compound & symmetry & system & method & remark & result \\
\hline
Rb3Bi2PuS6 & C2/m & - & ML-r2SCAN+rVV10 & without LO-TO splitting & highest zone-center phonon frequency 265 cm⁻¹ \\
Cs2Pd3S4 & Fmmm & temperature: 300 & ML-r2SCAN & - & mean lattice thermal conductivity with one isotope of each element at 300 K by the Boltzmann equation in r2SCAN 2.85 W/(m K) \\
RbGdMnS3 & Cmcm & - & ML-r2SCAN+rVV10 & - & hole mass 4.2 m_e \\
YbNiCuAs2 & P4/nmm & (112) surface & ML-RPBE & - & adsorption energy of O by RPBE 0.32 eV \\
Cr8Ga2B & Immm & - & ML-r2SCAN & - & plasma frequency 1.57 eV \\
largely disordered MgV on amorphous ZrO2 with 7 O/nm² between them & - & - & ML-r2SCAN & a learned potential made the glass & unrelaxed work of separation 3.29 J/m² \\
Si-K-Zr-O glass (cation ratio Si:K:Zr = 62:30:8) & - & - & ML-r2SCAN+rVV10 & a learned potential made the glass & density 2.47 g/cm³ \\
C3H6KO7P & P212121 & - & ML-r2SCAN+rVV10 & - & hole mass 17.6 m_e \\
CsYb3Zn3SbCl19(20-1) slab & C2/m & - & ML-r2SCAN & - & ionization potential 6.60 eV \\
CrFeSb & F-43m & neutral Sb vacancy, Sb-rich growth conditions & ML-r2SCAN & - & formation energy 2.97 eV \\
Ti-Ba-Nb-O glass (cation ratio Ti:Ba:Nb = 56:23:21) & - & - & ML-r2SCAN+rVV10 & a learned potential made the glass & density 4.50 g/cm³ \\
Tc3N2 & P-3m1 & - & ML-r2SCAN & without LO-TO splitting & highest zone-center phonon frequency 604 cm⁻¹ \\
CsRbV2Hg2Cl12 & R3 & - & ML-HSE06 & - & estimated band gap 2.79 eV \\
Ca5AlSiSb & P4/nmm & (101) surface & ML-r2SCAN & - & adsorption energy of O by r2SCAN -2.66 eV \\
AgCu3O2 & Cmce & - & ML-r2SCAN+U and HSE06 & - & static dielectric constant 8.6 \\
arsenic-tellurium-sulfur glass (31 at.% As, 45 at.% Te and 24 at.% S) & - & - & ML-r2SCAN+rVV10 & a learned potential made the glass & density 4.73 g/cm³ \\
Ag4CdTe2Se7 & Cc & Cd on the Ag site & ML-HSE06 & further charges may be stable & transition level above valence band (+1/0) 1.01 eV \\
AgNb0.25Ta0.75O3/Y0.5La0.5LuO3 heterojunction on a (001) Ba0.5Sr0.5ZrO3 substrate & - & - & an ML model of a dielectric-dependent hybrid+SOC & this method failed a lab check & electron barrier from the first layer into the second 3.33 eV \\
CsAuPbCl6 & R-3 & - & ML-r2SCAN & - & hole mass 7.0 m_e \\
Cs3TlMo2(SO4)6 & P21/c & - & ML-r2SCAN+U & - & mean electron effective mass 33 electron masses \\
BaLa2CoTe5 & I4/mcm & - & ML-r2SCAN & - & bulk modulus 41.6 GPa \\
P-62m TaN(11-20) on Fm-3m HfC(100) & - & - & ML-r2SCAN+rVV10 & this method failed a lab check & work of separation 1.58 J/m² \\
Y(10-10)–1L-GaTe interface & - & - & ML-r2SCAN+rVV10 with HSE06 band edges & this method failed a lab check & electron barrier 1.23 eV \\
Zn-doped SiO2 glass (9 cation % Zn) & - & - & ML-r2SCAN with HSE06's shift & a learned potential made the glass; this method failed a lab check & estimated Tauc gap 6.22 eV \\
WSi2(110)–1L-MoTe2 interface & - & - & ML-r2SCAN+rVV10 with HSE06 band edges & this method failed a lab check & electron barrier 0.55 eV \\
TlCuH19C15SeO7 & P21/c & - & ML-r2SCAN+rVV10 & without LO-TO splitting & highest zone-center phonon frequency 3454 cm⁻¹ \\
La4BiAsTe2(001) slab & P2/m & - & ML-RPBE & - & adsorption energy of H by RPBE -0.42 eV \\
K3Pb2PaS6 & C2/m & - & ML-r2SCAN+rVV10 & - & hole mass 1.12 m_e \\
CaMg3O4 & Imm2 & (130) surface & ML-r2SCAN & - & surface energy 1.02 J/m² \\
Cd(0001) coating on antifluorite-structured Li2O(111) & - & - & ML-r2SCAN+rVV10 & this method failed a lab check & work of separation 0.45 J/m² \\
NbC(100)–1L-SnS2 interface & - & - & ML-r2SCAN+rVV10 with HSE06 band edges & this method failed a lab check & electron barrier 0.14 eV \\
TiNi/a-HfSiO4 & - & - & ML-r2SCAN & a learned potential made the glass & unrelaxed work of separation 2.34 J/m² \\